Calculated results with some random noise added

polar orthorhombic HfO2, substitutional Si on the Hf site in the first coordination shell of the Si_Hf substitutional defect by approximate HSE06 -> 0/-2 ionization level above the VBM 4.64 eV